Estimates for ideal, clean interfaces

Calculations on the hexagonal NdGa2(10-11)/MgCu2-type ZrW2(100) interface with surrogate r2SCAN+rVV10 yield an ideal work of separation of 3.61 J m-2.
With surrogate r2SCAN+rVV10, we obtain for F-43m VFeSb(110) on Pnna BiTaO4(010) an ideal work of separation of 0.57 J m-2.
Calculations on the scheelite ZrGeO4(001)/SiO2(001) (P4_12_12) interface with surrogate r2SCAN+rVV10 yield an ideal work of separation of 2.87 J m-2.
Calculations on P42/mnm TaO2(100) on P4/nmm ZrSiSe(001) with surrogate r2SCAN+rVV10 yield an ideal work of separation of 0.3 J m-2.
Calculations on the orthorhombic V3B4(110)/tetragonal Zr2Ni(101) interface with surrogate r2SCAN+rVV10 yield an ideal work of separation of 4.1 J m-2.
Calculations on the cubic CoSi(110)/olivine-type BeAl2O4(010) interface with surrogate r2SCAN+rVV10 (remark: this method failed a lab check: work of separation) yield an ideal work of separation of 1.14 J m-2.
Calculations on R-3c Ni3C(11-23) on P63/mmc Be(10-10) with surrogate r2SCAN+rVV10 yield an ideal work of separation of 4.18 J m-2.
With surrogate r2SCAN+rVV10, we obtain for Sb(0001) on TiSi2(001) (C49 structure) (remark: this method has passed no lab check, and failed one on pairs that react) an ideal work of separation of 0.85 J m-2.
With surrogate r2SCAN+rVV10, we obtain for the hexagonal MoC(11-20)/cubic perovskite KMgH3(110) interface (remark: this method failed a lab check: work of separation) an ideal work of separation of 1.56 J m-2.
With surrogate r2SCAN+rVV10, we obtain for Cmcm Hf3AlN(001) on I4/mcm Co2B(101) an ideal work of separation of 4.31 J m-2.
Calculations on the orthorhombic NiSi(111)/trigonal Ta2C(01-11) interface with surrogate r2SCAN+rVV10 yield an ideal work of separation of 4.43 J m-2.
Calculations on the tetragonal AgGaS2(110)/rhombohedral TlBiS2(10-11) interface with surrogate r2SCAN+rVV10 yield an ideal work of separation of 0.54 J m-2.
Calculations on Pm-3m PrCd(100) on P-3m1 Ta2C(0001) with surrogate r2SCAN+rVV10 yield an ideal work of separation of 2.96 J m-2.
Calculations on the cubic Co2MnSi(110)/W5Si3-type V5Si3(110) interface with surrogate r2SCAN+rVV10 yield an ideal work of separation of 4.5 J m-2.
Calculations on the hexagonal La(0001)/CsCl-type PrMg(111) interface with surrogate r2SCAN+rVV10 yield an ideal work of separation of 1.71 J m-2.
Calculations on the face-centered cubic Al(111)/orthorhombic SiSe2(110) interface with surrogate r2SCAN+rVV10 (remark: this method failed a lab check: work of separation) yield an ideal work of separation of 0.26 J m-2.
With surrogate r2SCAN+rVV10, we obtain for the tetragonal V3B2(201)/monoclinic Ta2Se3(10-1) interface an ideal work of separation of 1.68 J m-2.
Calculations on the cubic TiC(100)/rhombohedral KPrTe2(10-14) interface with surrogate r2SCAN+rVV10 (remark: this method failed a lab check: work of separation) yield an ideal work of separation of 0.57 J m-2.
Calculations on the tetragonal Mo2N(001)/tetragonal Sr2ZnN2(001) interface with surrogate r2SCAN+rVV10 (remark: this method failed a lab check: work of separation) yield an ideal work of separation of 1.37 J m-2.
With surrogate r2SCAN+rVV10, we obtain for Pnma NiSi(111) on I4/mmm K2HgO2(110) (remark: this method failed a lab check: work of separation) an ideal work of separation of 1.24 J m-2.
Calculations on the B2 TbZn(111)/orthorhombic SrCaGe(100) interface with surrogate r2SCAN+rVV10 (remark: this method failed a lab check: work of separation) yield an ideal work of separation of 1.61 J m-2.
Calculations on the rock-salt NbN(100)/orthorhombic K2Se3(110) interface with surrogate r2SCAN+rVV10 (remark: this method failed a lab check: work of separation) yield an ideal work of separation of 0.67 J m-2.
With surrogate r2SCAN+rVV10, we obtain for R-3c Ni3C(10-14) on I4/m Ti5Se4(110) an ideal work of separation of 2.28 J m-2.
Calculations on the B2 TmTl(100)/tetragonal Ba2CaWO6(110) interface with surrogate r2SCAN+rVV10 (remark: this method failed a lab check: work of separation) yield an ideal work of separation of 2.55 J m-2.
With surrogate r2SCAN+rVV10, we obtain for the body-centered cubic V(110)/hexagonal LiO(0001) interface (remark: this method failed a lab check: work of separation) an ideal work of separation of 0.95 J m-2.
With surrogate r2SCAN+rVV10, we obtain for the cubic CoSi(111)/cuprite Cu2O(111) interface (remark: this method failed a lab check: work of separation) an ideal work of separation of 2.18 J m-2.
Calculations on the orthorhombic Mo2C(101)/orthorhombic PtGe(011) interface with surrogate r2SCAN+rVV10 yield an ideal work of separation of 3.62 J m-2.
With surrogate r2SCAN+rVV10, we obtain for the body-centered cubic W(100)/α-V3S(110) interface an ideal work of separation of 6.01 J m-2.
Calculations on the CsCl-type VTc(100)/rhombohedral Ti5Al2C3(0001) interface with surrogate r2SCAN+rVV10 yield an ideal work of separation of 4.86 J m-2.
With surrogate r2SCAN+rVV10, we obtain for the Chevrel-phase Mo3Te4(01-12)/tetragonal Hf3Ge2(110) interface an ideal work of separation of 1.88 J m-2.
Calculations on the chalcopyrite MgGeAs2(001)/PbFCl-type LaSF(001) interface with surrogate r2SCAN+rVV10 yield an ideal work of separation of 0.75 J m-2.
Calculations on the orthorhombic ThS2(100)/NaCl-type LiI(100) interface with surrogate r2SCAN+rVV10 yield an ideal work of separation of 0.37 J m-2.